# Estimates from a network trained on simulations for known or invented materials

According to ML-r²SCAN, SrSi7P10 (P1) has a shear elastic modulus of 35.1 GPa.
At the ML-r²SCAN with HSE06 band edges level, a film of Rh₃Se₈ on GaAs(100) (remark: this method failed a lab check) shows an electron Schottky barrier of 0.76 eV.